Estimated by a model fitted to DFT

Task: estimate the estimated HSE06 result for Se on C's site next to a vacancy of C in 4H-SiC.
Answer: binding energy (positive if they attract) (Se_C(+2) + v_C(+1) → Se_C–v_C(+3)) 0.04 eV

Task: estimate the estimated HSE06 result for interstitial O next to interstitial vanadium (V, which isn't a vacancy) in diamond cubic Si in Fd-3m.
Answer: E_bind (isolated defects minus complex) for Oᵢ⁰ + vanadiumᵢ⁰ -> (Oᵢ–vanadiumᵢ)⁰ 0.66 eV

Q: What does estimated HSE06 give for a Se_O substitution beside P replacing an O atom in θ-Al2O3 in C2/m?
A: The binding energy (positive if they attract) (P_O(+2) + Se_O(+1) → P_O–Se_O(+3)) is 1.79 eV.

Task: estimate the estimated HSE06 result for Mn on Al's site next to a vacancy of Al in wurtzite AlN.
Answer: energy gain upon Mn_Al(+1) + v_Al(+1) → Mn_Al–v_Al(+2) 0.38 eV

Q: What does ML-predicted HSE06 give for the Ba_Zr-Sr_Zr pair in monoclinic ZrO2 in P21/c?
A: The binding energy for E_F pinned at the host's own trapped hole's level is 0.5 eV.

Q: What does ML-predicted HSE06 give for the Ge-on-C substitution in the first coordination shell of interstitial Cu in C in Fd-3m?
A: The stabilization energy of the pair in Ge_C(0) + Cu_i(0) → Ge_C–Cu_i(0) is 0.1 eV.

Q: What does ML-predicted HSE06 give for substitutional Cu on the Sc sublattice paired with interstitial F in cubic Sc2O3 in Ia-3?
A: The pair binding energy at total charge -2 is 0.24 eV.

Q: What does surrogate HSE06 give for Be substituting for Mo next to F replacing a S atom in 2H-MoS2 in P63/mmc?
A: The energy gain upon Be_Mo(-2) + F_S(0) → Be_Mo–F_S(-2) is 1.71 eV.